Machine-learning estimates, not calculations

cubic MgPd(110) with a tetragonal Ir3Si(101) overlayer by estimated r2SCAN+rVV10 => work of separation 3.6 J m-2
cubic LaSb(100) with a cubic TiRu(100) overlayer by estimated r2SCAN+rVV10 => work of separation 2.6 J m-2
cubic BeS(111)B with a rock-salt PaN(111) overlayer by estimated r2SCAN+rVV10 (remark: this method failed a lab check: work of separation) => work of separation 2.2 J m-2
body-centered tetragonal In(101) with a hexagonal NbSe2(0001) overlayer by estimated r2SCAN+rVV10 => work of separation 0.9 J m-2
La(111) coating on sinoite-type Si2N2O(010) by estimated r2SCAN+rVV10 (remark: this method failed its lab check) => work of separation 2.6 J m-2
antifluorite Ir2P(100) with an α-Pa(101) overlayer by estimated r2SCAN+rVV10 => work of separation 6.5 J m-2
tetragonal AlInP2(001) [zincblende (100)] with a cubic Laves phase PrPt2(110) overlayer by estimated r2SCAN+rVV10 (remark: this method failed a lab check: work of separation) => work of separation 2.3 J m-2
tetragonal Ca4As2O(001) with a 4H SiC(10-10) overlayer by estimated r2SCAN+rVV10 => work of separation 1.3 J m-2
hexagonal ZnS(0001)B with a rhombohedral SmSI(0001) overlayer by estimated r2SCAN+rVV10 => work of separation 0.2 J m-2
TiAl(101) coating on YB-ended aluminium diboride-type YB2(11−21) by estimated r2SCAN+rVV10 (remark: this method has passed no lab check, and failed one on pairs that react) => work of separation 3.2 J m-2
orthorhombic KO(110) with a cubic ZrC(100) overlayer by estimated r2SCAN+rVV10 (remark: this method failed a lab check: work of separation) => work of separation 0.8 J m-2
I4/mmm VNi3(101) on Pm-3m CuAu3(110) by estimated r2SCAN+rVV10 => work of separation 4.1 J m-2
tetragonal LaOCl(001) with a cubic MgAg(100) overlayer by estimated r2SCAN+rVV10 (remark: this method failed a lab check: work of separation) => work of separation 0.3 J m-2
Pca21 HfO2(100) on I-42d CuBS2(101) by estimated r2SCAN+rVV10 => work of separation 0.9 J m-2
Fm-3m NiSi2(111) on P63mc GaN(0001)B by estimated r2SCAN+rVV10 (remark: this method failed a lab check: work of separation) => work of separation 2.8 J m-2
orthorhombic BaZnF4(010) with a tetragonal MnGa(001) overlayer by estimated r2SCAN+rVV10 (remark: this method failed a lab check: work of separation) => work of separation 0.7 J m-2
tetragonal MgSiAs2(100) with a tetragonal Nb5Ge3(101) overlayer by estimated r2SCAN+rVV10 (remark: this method failed a lab check: work of separation) => work of separation 2.5 J m-2
perovskite NdRhO3(011) with a monoclinic MoO2(010) overlayer by estimated r2SCAN+rVV10 (remark: this method failed a lab check: work of separation) => work of separation 2 J m-2
monoclinic Zn3Mo2O9(001) with a cubic Ir(111) overlayer by estimated r2SCAN+rVV10 (remark: this method failed a lab check: work of separation) => work of separation 1.3 J m-2
hexagonal Ni3N(11-21) with an orthorhombic CaAg(111) overlayer by estimated r2SCAN+rVV10 => work of separation 2.7 J m-2
cubic TiIr3(110) with a C15 YPt2(110) overlayer by estimated r2SCAN+rVV10 => work of separation 4.7 J m-2
cubic Cu3TaSe4(100) with a rhombohedral NaTmS2(10-14) overlayer by estimated r2SCAN+rVV10 => work of separation 0.8 J m-2
R3m Sb2TeSe2(0001) on P42/mnm TiO2(100) by estimated r2SCAN+rVV10 => work of separation 0.2 J m-2
Pm-3n W(100) on Pm-3m RuAl(111) by estimated r2SCAN+rVV10 => work of separation 5.9 J m-2